Surrogate-model predictions

Within ML-predicted HSE06, one N atom in place of a host O atom adjacent to an interstitial Na atom in monoclinic HfO2 (remark: shallow levels aren't counted) is found to have a ε(+5/+3) above the valence band maximum of 1.22 eV.
A nearest-neighbor pair of oxygen replacing a silicon atom and substitutional fluorine on the carbon sublattice in 4H-SiC was studied in surrogate HSE06 (remark: shallow levels aren't counted), where its location of ε(+1/0) above the valence band edge equals 2.28 eV.
Substitutional Sn on the Al site and one Si atom in place of a host Al atom side by side in α-Al2O3 was studied in ML-HSE06 (remark: shallow levels aren't counted), where its location of ε(-2/-4) above the valence band edge equals 8.09 eV.
Within ML-predicted HSE06, the Al_Ga-N_Ga pair in wurtzite GaN (remark: shallow levels aren't counted) is found to have a thermodynamic charge transition level (0/-1) from the valence band of 2.66 eV.